ML estimates for known or invented materials (not first-principles results):

ML-DFT-r2SCAN gives the Co_Ga + Ga_Co antisite pair in CoGaPt6 (P4/mmm, tetragonal) (charge: 0) a site-exchange energy for two neighboring atoms of 0.1 eV.
ML-DFT-r2SCAN predicts that Zr and Sc on each other's sites in ScZr2Ru4Ga (R-3m) (charge: 0) has a site-exchange energy for two neighboring atoms of -0.1 eV.
ML-DFT-r2SCAN predicts that Zn and Ni on each other's sites in Ni3Zn2Ga (P-3m1) (charge: 0) has a site-exchange energy for two neighboring atoms of 0.4 eV.
ML-DFT-r2SCAN predicts that the Sr_Sn + Sn_Sr antisite pair in CaSn3Sr (I4mm, tetragonal) (charge: 0) has a site-exchange energy for two neighboring atoms of 1.3 eV.
ML-DFT-r2SCAN gives the Cr_Ge + Ge_Cr antisite pair in Cr7Ge (Pm-3, cubic) (charge: 0) a site-exchange energy for two neighboring atoms of 1.1 eV.
ML-DFT-r2SCAN gives the Cu_Ca + Ca_Cu antisite pair in CCa6Cu2 (P21/c, monoclinic) (charge: 0) a site-exchange energy for two neighboring atoms of 2.0 eV.
ML-r2SCAN+rVV10 gives the Zn_Hg + Hg_Zn antisite pair in ordered Hg0.25Zn0.75Te (P-43m, cubic) (charge: 0) a site-exchange energy for two neighboring atoms of 0.0 eV.
ML-DFT-r2SCAN predicts that the Cu_Ni + Ni_Cu antisite pair in Ba2CuNiP2 (P-6m2, hexagonal) (charge: 0) has a site-exchange energy for two neighboring atoms of -0.1 eV.
ML-r2SCAN+rVV10 gives P and Se on each other's sites in P2Se3 (C2/m) (charge: 0) a site-exchange energy for two neighboring atoms of 1.4 eV.
ML-DFT-r2SCAN gives La and Ir on each other's sites in LaIr3 (P63/mmc) (charge: 0) a site-exchange energy for two neighboring atoms of 3.9 eV.
ML-DFT-r2SCAN predicts that the Ni_Pt + Pt_Ni antisite pair in LaNiPt (P-62m, hexagonal) (charge: 0) has a site-exchange energy for two neighboring atoms of 0.3 eV.
ML-DFT-r2SCAN gives the P_Mg + Mg_P antisite pair in MgN5O2P3Sr (P21/c, monoclinic) (charge: 0) a site-exchange energy for two neighboring atoms of 4.8 eV.